Q: What does ML-r2SCAN give for the (001) surface of Ho2Cu(SeO4)2(TeO3)2 (P-1)?
A: The isotropic surface stress f (tensile positive) is 0.59 N/m.

Task: estimate the ML-r2SCAN result for orthorhombic Al1 La2 Zn3 (Fmmm).
Answer: bulk/shear modulus ratio 1.98

Task: estimate the ML-r2SCAN result for Ti3Cu4Sn2 (P-62m).
Answer: predicted electronic band gap E_g with SOC included 0.00 eV

Task: estimate the ML-r2SCAN result for tetragonal Al1 P2 Zr5 (I4/mcm).
Answer: lowest plasma frequency ω_p 2.12 eV

Q: What does ML-DD-r²SCANH with spin-orbit coupling give for monoclinic Ba1 Ga1 La1 O6 Ti1 (P2_1/m)?
A: The DD-r²SCANH direct–fundamental gap difference E_g,dir − E_g is 0.017 eV.

Q: What does ML-r2SCAN give for monoclinic Ag3 Au2 Mo4 (C2/m)?
A: The minimum unscreened plasma energy over polarizations is 3.04 eV.

Q: What does ML-r2SCAN give for monoclinic Mg1 O6 Rh1 Y2 (P2_1/c)?
A: The C12 is 148 GPa.

Q: What does ML-r2SCAN give for monoclinic As4 Ru3 Se9 Te3 (P2_1/c)?
A: The C66 is 39.5 GPa.

Q: What does ML-r2SCAN give for TiNbGa6 (P4/mmm)?
A: The lateral contraction ratio ν is 0.197.

Q: What does ML-r2SCAN give for tetragonal Pt6 Te1 V1 (P4/mmm)?
A: The cohesive energy (E_coh) is 5.37 eV/atom.

Task: estimate the ML-r2SCAN result for cubic F3 Fr1 Tl1 (Fm-3m).
Answer: predicted smallest same-k valence-to-conduction gap with SOC 3.20 eV

Q: What does ML-r²SCAN with HSE06 band edges give for Ni3Sb on AlGaAs2 (110) (remark: this method failed a lab check)?
A: The Schottky barrier to the valence band is 0.84 eV.